Machine-learning estimates, not calculations

formula; functional; remark; work of separation [J/m^2]
ScAl3 (100) covered by FePd (001); ML-r2SCAN+rVV10; -; 3.76
Pnma Ru2Si(010) on P63/mmc MnBi(10-10); ML-r2SCAN+rVV10; -; 2.25
CaSe (100) covered by cubic CdSe (100); ML-r2SCAN+rVV10; -; 0.75
HfRu (100) covered by Hf3Si2 (110); ML-r2SCAN+rVV10; -; 5.49
Ca4As2O (001) covered by NiS (10-11); ML-r2SCAN+rVV10; this method failed a lab check: work of separation; 1.61
Ba2ZnO3 (001) covered by HgIn (10-14); ML-r2SCAN+rVV10; this method failed a lab check: work of separation; 0.91
CaSc2O4 (001) covered by YH2 (111); ML-r2SCAN+rVV10; this method failed a lab check: work of separation; 1.16
HfSe3 (001) covered by Sr2B2O5 (001); ML-r2SCAN+rVV10; -; 0.35
Si (100) covered by Cs2PtC2 (10-10); ML-r2SCAN+rVV10; -; 0.55
InI (001) covered by Cu3Al (100); ML-r2SCAN+rVV10; this method failed a lab check: work of separation; 0.75
Pm-3m Ti3InN(100) on P4/nmm SnO(001); ML-r2SCAN+rVV10; this method failed a lab check: work of separation; 0.95
Fm-3m Ir(111) on P-62m Pd2Ge(10-10); ML-r2SCAN+rVV10; -; 3.6
SnO2 (100) covered by ZrC (100); ML-r2SCAN+rVV10; this method failed a lab check: work of separation; 1.52
TmTl (111) covered by V6C5 (0001); ML-r2SCAN+rVV10; -; 3.29
Al (111) bonded to SnO2 (101) (rutile structure); ML-r2SCAN+rVV10; this method failed a lab check: a work of adhesion's change between two substrates; 3.51
Cu2MgSiSe4 (110) covered by ZnO (10-10); ML-r2SCAN+rVV10; -; 0.73
Ga(010) on LiNbO3(11−20) (lithium niobate structure); ML-r2SCAN+rVV10; this method failed a lab check: a work of adhesion's change between two substrates; 0.75
Ag2O (100) covered by V5Si3 (100); ML-r2SCAN+rVV10; this method failed a lab check: work of separation; 5.04
Al3Sc (111) bonded to B-terminated ScB2 (0001) (aluminium diboride structure); ML-r2SCAN+rVV10; this method has passed no lab check, and failed one on pairs that react; 4.13
ScGe (111) covered by ErMg (100); ML-r2SCAN+rVV10; -; 2.2
Ca3Ti2O7 (100) covered by ZrSe3 (001); ML-r2SCAN+rVV10; -; 0.44
HfTe3 (001) covered by Cu6Sn5 (001); ML-r2SCAN+rVV10; -; 0.8
Fd-3m TiW(110) [bcc (110)] on P-62m Pd2Si(10-10); ML-r2SCAN+rVV10; -; 4.32
CuInSe2 (101) covered by Ti3InN (110); ML-r2SCAN+rVV10; this method failed a lab check: work of separation; 3.16
P63/mmc TiSe(10-10) on Fm-3m Pd(110); ML-r2SCAN+rVV10; -; 2.56
TiSe2 (0001) covered by PaAs (100); ML-r2SCAN+rVV10; -; 1.18
Fm-3m TaN(100) on F-43m GaAs(110); ML-r2SCAN+rVV10; this method failed a lab check: work of separation; 1.21
TlInS2 (0001) covered by NbPd3 (001); ML-r2SCAN+rVV10; this method failed a lab check: work of separation; 0.99
P21/m Nb2Se3(10-1) on Pnma TiSi(210); ML-r2SCAN+rVV10; -; 0.9
Bi2Se3 (0001) covered by Ge4As2Te7 (0001); ML-r2SCAN+rVV10; -; 0.33
P63/mmc Ti2AlN(10-10) on Fm-3m Rh(111); ML-r2SCAN+rVV10; -; 3.2
CoSn2 (100) covered by MnIr (110); ML-r2SCAN+rVV10; -; 2.79